{"compound": "Mn2SeB2", "space_group": "#65", "system": "Se_Mn + Mn_Se antisite pair, charge: 0", "method": "ML-r2SCAN", "energy to exchange two nearby atoms [eV]": 4.68}
{"compound": "Au3Ge5P6", "space_group": "#217", "method": "ML-r2SCAN+rVV10", "electron effective mass [m_e]": 0.249}
{"compound": "K2PdBr2Cl4", "space_group": "#139", "method": "ML-HSE06", "predicted band gap [eV]": 1.61}
{"compound": "ZrVB4(0001) slab", "space_group": "#191", "method": "ML-BEEF-vdW, on RPBE's structures", "adsorption energy of H by BEEF-vdW [eV]": -1.14}
{"compound": "film of hexagonal Co(10-10) on CaO(100)", "method": "ML-r2SCAN+rVV10", "remark": "this method failed a lab check", "work of separation [J/m²]": 1.15}
{"compound": "ErPt2 contact to Si(111), with In segregation", "method": "ML-r2SCAN with HSE06 band edges", "remark": "this method failed a lab check; 4f levels left out", "electron barrier [eV]": 0.63}
{"compound": "Hf5Sn3 contact to AlGaN2(10-10)", "method": "ML-r2SCAN with HSE06 band edges", "remark": "this method failed a lab check", "electron barrier [eV]": 1.40}
{"compound": "Y2Ir3PdSn4", "space_group": "#115", "method": "ML-r2SCAN", "formation energy [eV/atom]": -0.62}
{"compound": "NbS2–SnS monolayer interface", "method": "ML-r2SCAN+rVV10", "unrelaxed work of separation [J/m²]": 0.49}
{"compound": "W2Se3O", "space_group": "#156", "system": "point defect V_O", "method": "ML-DD-RSH-CAM", "remark": "further charges may be stable", "transition level above valence band (0/-1) [eV]": 1.21}
{"compound": "Cu", "system": "dilute limit of Sn doping", "method": "ML-r2SCAN", "heat of solution from its element [eV]": 0.53}
{"compound": "MgZnSn2As4", "space_group": "#82", "method": "ML-HSE06 with spin-orbit coupling", "predicted band gap [eV]": 0.83}
{"compound": "CdSnP2", "space_group": "#122", "system": "point defect H_i, at the chemical potential limit most favorable to the defect", "method": "ML-r2SCAN with HSE06 band edges", "remark": "further charges may be stable", "formation energy with Fermi level in mid gap [eV]": 1.14}
{"compound": "amorphous Zr60La40 oxide", "method": "ML-r2SCAN+rVV10", "remark": "a learned potential made the glass", "Young's modulus [GPa]": 109}
{"compound": "La5CoRe3O16", "space_group": "#2", "method": "ML-r2SCAN+U", "bulk modulus [GPa]": 154}
{"compound": "film of Pt3Sn(111) on SnO2-terminated BaSnO3(001)", "method": "ML-r2SCAN+rVV10 with HSE06 band edges", "electron barrier [eV]": 0.58}